compound  space group  system  functional  energy to exchange two nearby atoms [eV]
InAl7Se12  R-3, no. 148  one aluminum and one indium atom with their lattice sites swapped, charge: 0  ML-r2SCAN meta-GGA  0.12
MnSn2S4  Cmmm, no. 65  one manganese and one sulfur atom with their lattice sites swapped, charge: 0  ML-r2SCAN+rVV10  2.43
Zr3Si2  P4/mbm  Zr and Si on each other's sites, charge: 0  ML-r2SCAN meta-GGA  4.94
Ta4Os  R-3m, no. 166  one osmium and one tantalum atom with their lattice sites swapped, charge: 0  ML-r2SCAN meta-GGA  0.98
CuMoSeO6  P21212, no. 18  one copper and one selenium atom with their lattice sites swapped, charge: 0  ML-r2SCAN+U+rVV10  1.99
Mn2Al3  P4132, no. 213  one aluminum and one manganese atom with their lattice sites swapped, charge: 0  ML-r2SCAN meta-GGA  0.34
RhPd6  Cmcm, no. 63  one palladium and one rhodium atom with their lattice sites swapped, charge: 0  ML-r2SCAN meta-GGA  -0.02
ZnSnN2  Pna21, no. 33  one zinc and one tin atom with their lattice sites swapped, charge: 0  ML-r2SCAN meta-GGA  1.07